Calculated results with some random noise added

{"compound": "monoclinic zirconium oxide", "system": "lanthanum-niobium pair (La_Zr–Nb_Zr)", "method": "approximate DFT-HSE06", "donor ionization energy (+/0) [eV]": 4.91}
{"compound": "alpha-aluminium oxide", "system": "zirconium-zirconium pair (Zr_Al–Zr_Al)", "method": "approximate DFT-HSE06", "Ec − ε(0/-) [eV]": 1.71}
{"compound": "baddeleyite-type hafnium dioxide", "system": "lanthanum-silicon pair (La_Hf–Si_Hf)", "method": "approximate DFT-HSE06", "Ec − ε(0/-) [eV]": 3.97}
{"compound": "gallium(III) nitride (GaN)", "system": "arsenic-carbon pair (As_N–C_Ga)", "method": "approximate DFT-HSE06", "remark": "As_N–C_Ga(+1) can rearrange into a lower defect; As_N–C_Ga can rearrange into a lower defect", "Ec − ε(3+/+) [eV]": 2.7}
{"compound": "monoclinic ordered Hf0.5Zr0.5O2", "space_group": "Pc, No. 7", "system": "carbon-tantalum pair (C_O–Ta_Hf), an ordered alloy", "method": "approximate DFT-HSE06", "remark": "some electrons of C_O–Ta_Hf(-5) may be the host's own", "Ec − ε(3-/5-) [eV]": -0.54}
{"compound": "cassiterite (stannic oxide)", "system": "gallium-vacancy pair (Ga_Sn–V_O)", "method": "approximate DFT-HSE06", "remark": "at or just beyond a band edge in HSE06", "donor ionization energy (+/0) [eV]": 0.18}
{"compound": "aluminium nitride (AlN)", "system": "carbon-scandium pair (C_N–Sc_Al)", "method": "approximate DFT-HSE06", "Ec − ε(3+/0) [eV]": 5.78}
{"compound": "h-boron nitride", "system": "boron-vacancy pair (B_N–V_N)", "method": "approximate DFT-HSE06", "remark": "B_N–v_N(-1) has rearranged away from the named sites", "Ec − ε(0/-) [eV]": 2.25}
{"compound": "tetragonal stannous oxide", "system": "fluorine-hydrogen pair (F_O–H_i)", "method": "approximate DFT-HSE06", "Ec − ε(2+/0) [eV]": 0.65}